# Estimates from a network trained on simulations for materials that may not exist

Calculations on Ca₃Co₄Si₃Ni₇Ge₈ in P-4m2, #115 with ML-r2SCAN yield a formation energy of -0.42 eV/atom.
Calculations on V2ZnNiF12 in Cmmm with ML-r2SCAN+U+rVV10 yield a hole mass of 19.7 m_e.